# Surrogate-model predictions for real and hypothetical materials (not first-principles results)

[ML-DFT-r2SCAN] Mo4Te3 (P4/nmm, No. 129), (1 0 0) slab: r²SCAN adsorption energy of O = 1.02 eV
[an ML model of a dielectric-dependent hybrid + SOC] interface of Sr0.5Pb0.5Hf0.75Sn0.25O3 with SrHfO3, (001) orientation, at the in-plane lattice constant of Ba0.5Ca0.5Hf0.75Ge0.25O3 (remark: this method failed a lab check): conduction band offset ΔE_c (positive if lower in Sr0.5Pb0.5Hf0.75Sn0.25O3) = 1.08 eV
[ML-DFT-r2SCAN] crystalline HfAlN2 on amorphous ZrO2 (remark: a learned potential made the glass): rigid work of separation = 3.55 J m-2
[ML-revTPSS] V2B2RuC4 (C2/m, No. 12): estimated band gap E_g = 0.00 eV
[ML-DFT-r2SCAN] KAlP2S7 (C2, No. 5): optical dielectric constant = 4.42
[ML-DFT-r2SCAN] K3Cr3Bi4Cl3O15 (P42_12, No. 90): optical dielectric constant = 4.03
[ML-r²SCAN+rVV10] amorphous Al63Ta30La7 oxide (remark: a learned potential made the glass): density = 5.36 g/cc
[ML-r²SCAN with HSE06 band edges] H-terminated diamond(111) contacted by MoB (remark: this method failed a lab check): E_c − E_F at the interface = 4.77 eV
[ML-r²SCAN+rVV10 with HSE06 band edges] P2/c ZnWO4(010) on F-43m CdS(110), fit 2: valence band offset ΔE_v (positive if lower in CdS) = -1.50 eV
[ML-DFT-HSE06] YGa3O6 (Cmmm, No. 65): estimated band gap E_g = 3.96 eV
[ML-DFT-HSE06] Rh2O3(II)-type indium oxide, substitutional arsenic on the oxygen site (As_O) (remark: further charges may be stable): E(+/0) - E_VBM = 2.34 eV
[ML-DFT-r2SCAN] Ni2NbZn (Fm-3m, No. 225), (3 1 0) slab: work function = 4.33 eV
[ML-DFT-r2SCAN] Ba2HgIn3 (Cm, No. 8): ω_p = 2.70 eV
[ML-DFT-HSE06] C4HClN2S2 (P2_1, No. 4): optical dielectric constant = 3.61
[ML-DFT-r2SCAN] SrMn7Cu4O19 (P321, No. 150) (remark: without LO-TO splitting): highest optical phonon frequency at Γ = 697 1/cm
[ML-r²SCAN+U] Sn2Si2O7 (P-1, No. 2): estimated band gap E_g = 3.20 eV
[ML-DFT-r2SCAN] GaNiSi2 (P-62m, No. 189): E_form = -0.15 eV atom⁻¹
[ML-r²SCAN+D3] amorphous Sb13Ge15Te11S61 (remark: a learned potential made the glass): estimated bandgap energy with band tails omitted = 1.88 eV
[ML-r²SCAN+rVV10] amorphous zinc indium boron oxide (In/(Zn+In+B) = 0.27, B/(Zn+In+B) = 0.07) (remark: a learned potential made the glass): density = 5.83 g/cc
[ML-DFT-r2SCAN] La3Co2Ir16Rh9W4 (Cm): ω_p = 2.69 eV
[ML-HSE06 + SOC] In0.5Ga0.5As0.9375Sb0.0625/Al0.1875Ga0.8125As0.125Sb0.875 on InP(001) (remark: this method failed a lab check): conduction band offset ΔE_c (positive if lower in In0.5Ga0.5As0.9375Sb0.0625) = 0.89 eV
[ML-r²SCAN+rVV10] BL SiCPH3O3 (remark: this method failed a lab check): ideal work of separation = 0.160 J m-2
[ML-DFT-r2SCAN] Fe5B2Sb (I4/mcm, No. 140): estimated band gap E_g = 0.00 eV
[ML-r²SCAN+rVV10] P-62m NaO(10-10)/Cm AlGa3N4(010) [wurtzite (11-20)] junction (remark: this method failed a lab check): work of separation W_sep = 1.51 J m-2